According to ML-DFT-r2SCAN, rhombohedral YSc2Fe9 in R-3m has a free-carrier plasma frequency of 3.21 eV.
According to ML-DFT-HSE06, monoclinic RbAuSe2 in C2/c has an electronic part of the relative permittivity (εel) of 6.06.
According to ML-DFT-r2SCAN, the interface between Al3Ru and a-ZrO2, with 7 O/nm² at the interface (remark: a learned potential made the glass; this method failed a lab check) has an effective work function of 3.61 eV.
According to ML-r2SCAN+rVV10, amorphous GeAsS (atomic ratio Ge:As:S = 19:27:54) (remark: a learned potential made the glass) has a mass density of 3.18 g cm⁻³.
According to ML-r2SCAN+rVV10, the rhombohedral ZnAl2SnP4 (10-10) surface in R3 has a specific surface energy of 1.03 J/m².
According to ML-r2SCAN+rVV10 with HSE06 band edges, CuZn(110)/olivine-structured BeAl2O4(100) has a barrier height ΦBn of 4.90 eV.
At the ML-r2SCAN with HSE06 band edges level, tantalum replacing hafnium in tetragonal BaHfN2 in P4/nmm (remark: further charges may be stable) shows a (1+/0) donor level above the valence band of 2.23 eV.
According to ML-r2SCAN with HSE06 band edges, the LaSe/AlGaAs2(001) contact (remark: this method failed a lab check) has a barrier height ΦBn of 1.08 eV.
At the ML-DFT-r2SCAN level, monoclinic YSc2ZrN4 in P2/m shows an average linear thermal expansivity at T = 300 K of 7.3 10⁻⁶/K.
According to ML-DFT-r2SCAN, the hexagonal Y2TiCu3 (10-12) surface in P6/mmm has a specific surface energy of 1.32 J/m².
At the ML model of a dielectric-dependent hybrid + spin-orbit coupling level, the SrHf0.5Ti0.5O3–SrHf0.25Ge0.75O3 heterointerface, coherently strained to (001)-oriented Ba0.5Pb0.5TiO3 (remark: this method failed a lab check) shows a conduction band step from SrHf0.5Ti0.5O3 to SrHf0.25Ge0.75O3 of -0.15 eV.
At the ML-r2SCAN+rVV10 level, R-3m MgCN2(01-12) on top of P4/mmm BaNb4O6(001) (remark: this method failed a lab check) shows a work of separation of 0.87 J/m².